Ca2O7Ru2 in Ima2, at 300 kelvin / ML-r²SCAN / kL (no isotope scattering): 2.23 W/(m K)